Estimates, from a fitted model

For each compound: ML-estimated fundamental band gap [eV]; ML-estimated thermal conductivity [W/(m K)]; ML-estimated Debye characteristic temperature [K]; ML-estimated volume per atom [Å³ per atom]; ML-estimated static dielectric constant
SrBrPb2F5, 4.5 0.63 210 18.0 24
KYbCl2O7, 4.1 1.65 250 15.6 6.5
Ba3RbFe2Se4Cl5, 1.4 0.96 190 28 10
EuLu2S4, 1.9 1.64 260 23 14
Ti(SO4)2 (titanic sulfate) (P2_13), 3.4 3.33 470 12.3 14
LiI0.9Br0.1, 5.8 0.86 200 27 15
BrGd0.95La0.05O, 5.4 2.20 250 20 14
CaN2H3.2Rb0.8, 3.7 3.09 330 13.5 7.7
Hg0.25Cd0.75I2, 2.8 0.487 110 38 9
Eu3Sr2P4, 0.68 1.78 260 28 17
Tl3Ag3Ta2O8, 2.6 0.99 180 16.9 23
Cu6PTe5Cl, 1.1 0.99 200 23 12
MnO1.8Cl0.2, 1.5 5.9 460 12.0 12
SrGeCo2H2O7, 2.3 1.99 400 10.9 9
Tl3Fe2Se4, 0.53 0.97 140 26 24
Al0.68In0.32As, 2.0 8.1 330 24 12
Ni2SnF6, 4.7 2.45 340 13.0 7.4
Al0.9Ga0.1As0.82Sb0.18, 1.8 11.7 360 24 11
LiNb0.6Ta0.4O3 (R3c), 4.0 3.86 510 10.6 44
Co0.85Ni0.15Ta2O5.85N0.1, 3.1 3.13 460 11.3 32
MgZnCd2S4, 3.2 3.56 270 23 8
Sr2TbNbO6, 3.8 2.23 440 14.2 29
Mn0.99GeRh0.01N2, 2.6 16.5 540 12.0 12
Lu0.32Yb0.68VO4, 3.7 4.24 420 12.9 12
CuBiOCl2, 1.7 0.79 210 18.9 30
Rb2Co(SeO3)2, 3.6 1.45 280 16.4 7.4
Cs0.25K0.75YSe2, 3.2 2.21 240 30 11
Ag0.01Cd0.99Te, 1.5 4.10 160 33 10
CsDyO2, 4.6 2.01 300 18.6 16
Ag0.6Rb0.4Br, 3.2 0.324 130 31 8
CsLa2CuTe4, 1.3 0.80 160 36 13
Ir0.67Se0.05S1.95, 1.6 9.1 380 16.7 13